Approximate values from a learned model for real and hypothetical materials

We ran ML-r2SCAN+rVV10 on P63/mmc Ti2InN(0001) on I4/mmm Y2BiO2(101) (remark: this method failed a lab check) and found that its work of separation W_sep is 2.44 J/m^2.
We ran ML-r2SCAN+rVV10 on a WC-type ZrTe (10-10)/trigonal Ag2F (10-10) junction (remark: this method failed a lab check) and found that its work of separation W_sep is 0.86 J/m^2.
When a cubic Y2O3 (110)/orthorhombic Gd3GaO6 (110) junction is calculated with ML-r2SCAN+rVV10 (remark: this method failed a lab check), the work of separation W_sep is 2.08 J/m^2.
We ran ML-r2SCAN+rVV10 on a cubic GaP (110)/hexagonal WSe2 (0001) junction, fit 2 (remark: this method failed a lab check) and found that its work of separation W_sep is 0.27 J/m^2.